At the ML-r2SCAN level, cubic GeRh$_4$Zn (F-43m, no. 216) shows a CIE 1976 lightness of 85.2.

According to ML-r2SCAN, orthorhombic ZnCu$_3$In$_2$ (Cmcm, no. 63) has a CIE 1976 lightness of 88.5.